These calculated values have been blurred a little, so none is exact.

Note on B in place of Ge or Si at the interface of Ge on Si(110) (1.59×10¹⁴ per cm²): E(impurity at interface) − E(impurity in bulk Ge) with approximate HSE is about 0.13 eV.
For the AuZn(110)/BiAlO3(11-20) contact (remark: this method failed a lab check: a barrier's change between two metals on one substrate), the hole barrier height at the approximate r²SCAN+rVV10 with HSE06 band edges level of theory is about 2.3 eV.
For the V_W-P_Se complex in 2H-WSe2 (remark: P_Se–v_W(0) can rearrange into a lower defect; P_Se–v_W can rearrange into a lower defect), we find the approximate r²SCAN (0/−) acceptor level above the valence band to be about -0.1 eV.
In the approximate HSE description of the V_N-C_N complex in Si2N2O (Cmc2_1, No. 36) (remark: C_N–v_N(0) can rearrange into a lower defect; C_N–v_N can rearrange into a lower defect; v_N(0) can rearrange into a lower defect; v_N can rearrange into a lower defect), the complex binding energy for neutral defects (isolated defects minus complex) is 1.8 eV.
Going by approximate r²SCAN, the highest transition-state energy among solute hops for V_Mo-mediated Cu_Mo diffusion in Mo should be about 0.4 eV.
In the case of the Pt host with Ta solute at T = 500 K, the solute segregation energy at the strongest trapping site from approximate r²SCAN is -0.6 eV.
The value we adopt for the approximate r²SCAN metastable (0/−) acceptor level above the valence band of the N_i-Hf_Al complex in AlN is about 4.66 eV.
Within approximate r²SCAN+rVV10 with HSE06 band edges, the ΔEv (SrTiO3 relative to HfGeTe4) for a film of strontium titanate (110) on HfGeTe4(010) comes to -2.21 eV.
The value we adopt for the approximate HSE complex binding energy for neutral defects (isolated defects minus complex) of the S_C-As_Si complex in 4H-SiC is 0.79 eV.
In the case of Fe_Al, Fe_Ga or Fe_In at the In0.5Al0.5P/In0.5Ga0.5P(001) interface (1.55 x 10^14 cm^-2), the site energy when replacing gallium in the interior of In0.5Ga0.5P, with the main interface site taken as zero from approximate r²SCAN is 0.0 eV.
The short answer is that the approximate HSE complex binding energy for neutral defects (isolated defects minus complex) for Ge on Al's site next to Ge on Al's site in wurtzite AlN (P63mc) is 1.73 eV.
Estimated ΔEc (AlInP2 relative to SrNb2O6) for a film of AlInP2(112) [zincblende (110)] on strontium metaniobate (010) (approximate r²SCAN+rVV10 with HSE06 band edges): 0.64 eV.
The electron barrier height for the tungsten monoboride/aluminum antimonide (110) interface (remark: this method failed its lab check), according to approximate r²SCAN with HSE06 band edges, is about 0.57 eV.
